Estimated by a model fitted to DFT

The In-on-Si substitution and Si at a site normally held by Hf side by side in HfSiO4 (I41/amd) was studied in surrogate HSE06, where its binding energy (positive if they attract) (between neutral defects) equals 1.32 eV.
The Mn_Ga-N_As pair in zinc-blende GaAs was studied in surrogate HSE06, where its binding energy with the Fermi level at the valence band's top equals 0.26 eV.